Predictions of a model fitted to DFT for materials that may not exist:

CrMg2Ga8 (space group C2/m) by ML-r²SCAN -> spin polarisation at Fermi level 0 %